Task: estimate the ML-r²SCAN+rVV10 with HSE06 band edges result for P4/nmm ZrSiSe(001) on F-43m YNiSb(110) (remark: this method failed a lab check).
Answer: electron barrier 0.27 eV

Task: estimate the ML-r²SCAN+rVV10 with HSE06 band edges result for Cmcm ZrSi$_2$ (010)/Pnma Mg$_2$SiO$_4$ (101) (remark: this method failed a lab check).
Answer: electron barrier 2.07 eV

Q: What does ML-r²SCAN+rVV10 with HSE06 band edges give for P-3m1 Zr$_5$Te$_6$ (11-20)/I-42d CuAlS$_2$ (110) (remark: this method failed a lab check)?
A: The electron barrier is 1.34 eV.

Task: estimate the ML-r²SCAN+rVV10 with HSE06 band edges result for Pnma NiSi (001)/P4mm BaTiO$_3$ (100) (remark: this method failed a lab check).
Answer: electron barrier 0.12 eV

Q: What does ML-r²SCAN+rVV10 with HSE06 band edges give for Fm-3m Au (100)/F-43m InAs (100) (remark: this method failed a lab check)?
A: The electron barrier is -0.12 eV.

Q: What does ML-r²SCAN+rVV10 with HSE06 band edges give for Pm-3m ZrRu(110) on F-43m TaRuSb(110) (remark: this method failed a lab check)?
A: The electron barrier is 0.58 eV.

Task: estimate the ML-r²SCAN+rVV10 with HSE06 band edges result for Pm-3m TmIn$_3$ (110)/F-43m BP (100) (remark: this method failed a lab check; 4f levels left out).
Answer: electron barrier 1.14 eV

Q: What does ML-r²SCAN+rVV10 with HSE06 band edges give for R-3m Bi (01-12)/Pnma SrY$_2$O$_4$ (001) (remark: this method failed a lab check)?
A: The electron barrier is 2.39 eV.

Q: What does ML-r²SCAN+rVV10 with HSE06 band edges give for Fm-3m Cu (100)/I-42d MgSiAs$_2$ (101) (remark: this method failed a lab check)?
A: The electron barrier is 0.89 eV.

Task: estimate the ML-r²SCAN+rVV10 with HSE06 band edges result for P6$_3$22 Ni$_3$N (0001)/Fm-3m BaSe (100) (remark: this method failed a lab check).
Answer: electron barrier 0.42 eV

Task: estimate the ML-r²SCAN+rVV10 with HSE06 band edges result for P6$_3$/mmc Ti$_2$AlN (0001)/Imma Zn$_2$SnO$_4$ (001) [spinel (100)] (remark: this method failed a lab check).
Answer: electron barrier -0.14 eV

Q: What does ML-r²SCAN+rVV10 with HSE06 band edges give for P6$_3$/mmc Hf$_2$S (0001)/I-42d AgGaTe$_2$ (110) (remark: this method failed a lab check)?
A: The electron barrier is 0.20 eV.

Q: What does ML-r²SCAN+rVV10 with HSE06 band edges give for R-3m PtTe (0001)/Pmn2$_1$ Ag$_3$AsS$_4$ (010) (remark: this method failed a lab check)?
A: The electron barrier is 0.59 eV.

Task: estimate the ML-r²SCAN+rVV10 with HSE06 band edges result for P63/mcm Hf5Al3N(0001) on P4/nmm AgLaOS(102) (remark: this method failed a lab check).
Answer: electron barrier 0.32 eV

Q: What does ML-r²SCAN+rVV10 with HSE06 band edges give for P-3m1 Ti$_2$O (0001)/P-3m1 MgBr$_2$ (0001) (remark: this method failed a lab check)?
A: The electron barrier is 0.77 eV.

Q: What does ML-r²SCAN+rVV10 with HSE06 band edges give for Pm-3m RuAl (110)/P-3m1 Sm$_2$O$_2$S (0001) (remark: this method failed a lab check; 4f levels left out)?
A: The electron barrier is 1.48 eV.

Task: estimate the ML-r²SCAN+rVV10 with HSE06 band edges result for Pm-3m YZn (110)/Pnma GeSe (100) (remark: this method failed a lab check).
Answer: electron barrier 0.37 eV

Q: What does ML-r²SCAN+rVV10 with HSE06 band edges give for P4/mmm MnPt (110)/P6$_3$mc BeO (10-10) (remark: this method failed a lab check)?
A: The electron barrier is 5.22 eV.

Q: What does ML-r²SCAN+rVV10 with HSE06 band edges give for P63/mmc TaS2(0001) on I41/amd TiO2(112) (remark: this method failed a lab check)?
A: The electron barrier is 1.16 eV.

Task: estimate the ML-r²SCAN+rVV10 with HSE06 band edges result for Fd-3m LiGa (110)/R-3 ZnSnF$_6$ (01-12) (remark: this method failed a lab check).
Answer: electron barrier 0.21 eV

Q: What does ML-r²SCAN+rVV10 with HSE06 band edges give for Fm-3m Cu(100) on Fm-3m GeTe(100) (remark: this method failed a lab check)?
A: The electron barrier is 0.28 eV.

Q: What does ML-r²SCAN+rVV10 with HSE06 band edges give for I4$_1$md TaAs (101)/C2/c LaNbO$_4$ (110) (remark: this method failed a lab check)?
A: The electron barrier is 1.91 eV.

Q: What does ML-r²SCAN+rVV10 with HSE06 band edges give for Pm-3m AuZn (110)/P-3m1 Ag$_2$BaS$_2$ (0001) (remark: this method failed a lab check)?
A: The electron barrier is 0.74 eV.

Q: What does ML-r²SCAN+rVV10 with HSE06 band edges give for Pm-3m GdZn(100) on P21/c HfO2(111) (remark: this method failed a lab check; 4f levels left out)?
A: The electron barrier is 0.91 eV.